These calculated values have been blurred a little, so none is exact.

The energy change on moving from the main interface site to an interstitial site in the bulk of germanium that approximate r2SCAN assigns to Cu_i at the Ge/Si(111) heterointerface (1.95×10¹⁴ atoms/cm²) (remark: another sort of site lies lower) is about 0.6 eV.
For a system consisting of Cu_i at the Ge/Si(001) heterointerface (1.69×10¹⁴ atoms/cm²) (remark: another sort of site lies lower), the approximate HSE06 energy change on moving from the main interface site to an interstitial site in the bulk of germanium is about 0.4 eV.
In the case of the AlAs/GaAs(001) heterostructure with an interfacial As atom replaced by O (1.56×10¹⁴ atoms/cm²) (remark: a nearly equal site gives another shift), the relative energy when substituting for As in the first GaAs atomic layer (main interface site = 0) from approximate r2SCAN is about 0.11 eV.
The substitutional impurity energy on the indium site in the bulk region of In0.5Al0.5P, referenced to the principal interface site obtained with approximate r2SCAN for zinc incorporated on aluminum, gallium or indium sites at the interface between In0.5Al0.5P and the In0.5Ga0.5P(001) substrate (1.55×10¹⁴ atoms/cm²) is 0.2 eV.
The energy change on moving from the main interface site to an interstitial site in the bulk of silicon for interfacial Na_i in Si0.5Ge0.5/Si(110) (1.19×10¹⁴ atoms/cm²) (remark: the alloy is an ordered stand-in), according to approximate r2SCAN, is about 0.25 eV.
Using approximate HSE06, we find that the energy difference ΔE for Ge-site substitution in bulk-like Ge, measured from the main interface site for In in place of Ge at the interface of GaAs on Ge(001) (1.55×10¹⁴ per cm²) is about 0.7 eV.
As for the B-for-Al or B-for-In substitution at the heterointerface of In0.5Al0.5As on (001)-oriented InP (1.43×10¹⁴ atoms/cm²), the relative energy when substituting for In in the first InP atomic layer (main interface site = 0) with approximate HSE06 comes out at about 0.07 eV.
Note on H as an interstitial at the interface of Ge on Si(001) (1.69×10¹⁴ per cm²): energy change on moving from the main interface site to an interstitial site in the bulk of germanium with approximate r2SCAN is about 0.26 eV.
Based on approximate r2SCAN, the total energy with the impurity replacing Ga in the fourth atomic layer of GaAs minus that with it at the main interface site for Si in place of Ga or In at the interface of In0.5Ga0.5P on GaAs(001) (1.56×10¹⁴ per cm²) is estimated at 0.2 eV.
For Sc in place of Ga or In at the interface of In0.5Ga0.5P on GaAs(001) (1.56×10¹⁴ per cm²), the approximate HSE06 substitutional impurity energy on the gallium site in the bulk region of GaAs, referenced to the principal interface site is about 0.32 eV.
For reference, the approximate r2SCAN energy of an interstitial at the interface relative to the main interface site for interfacial H_i in GaAs/Ge(110) (1.46×10¹⁴ atoms/cm²) (remark: another sort of site lies lower) is about 0.03 eV.
Property: energy difference ΔE for Ge-site substitution in bulk-like Ge, measured from the main interface site; system: carbon replacing germanium or silicon at the interface of Si0.5Ge0.5 grown on (001)-oriented germanium (1.55×10¹⁴ atoms/cm²) (remark: the alloy is an ordered stand-in); approximate r2SCAN value: about 0.22 eV.
Result for carbon replacing germanium or silicon at the interface of Si0.5Ge0.5 grown on (001)-oriented germanium (1.55×10¹⁴ atoms/cm²) (remark: the alloy is an ordered stand-in), approximate r2SCAN level, substitutional impurity energy on the silicon site in the bulk region of Si0.5Ge0.5, referenced to the principal interface site: 0.06 eV.
For an interfacial Al_Ge or Al_Si defect in the Si0.75Ge0.25/Si(110) heterostructure (1.19×10¹⁴ atoms/cm²) (remark: the alloy is an ordered stand-in), approximate r2SCAN gives the ΔE vs. main interface site (Si site, atomic layer 1 of Si) as about 0.04 eV.
According to approximate HSE06, the substitutional impurity energy on the arsenic site in the bulk region of In0.5Ga0.5As, referenced to the principal interface site for the O-for-As or O-for-P substitution at the heterointerface of In0.5Ga0.5As on (001)-oriented InP (1.43×10¹⁴ atoms/cm²) equals about 0.2 eV.
This section concerns the InAs/GaSb(001) heterostructure with an interfacial Ga atom replaced by Si (1.33×10¹⁴ atoms/cm²), whose total energy with the impurity replacing Ga in the fourth atomic layer of GaSb minus that with it at the main interface site in approximate HSE06 is 0.0 eV.
The approximate r2SCAN prediction for the substitutional impurity energy in the second atomic plane of germanium, referenced to the principal interface site of an interfacial Pb_Ge or Pb_Si defect in the Ge/Si(001) heterostructure (1.69×10¹⁴ atoms/cm²) is -0.01 eV.
For a system consisting of Sb in place of Ge or Si at the interface of Si0.5Ge0.5 on Si(111) (1.95×10¹⁴ per cm²) (remark: the alloy is an ordered stand-in), the approximate HSE06 energy difference ΔE for Si-site substitution in bulk-like Si, measured from the main interface site is about 0.0 eV.
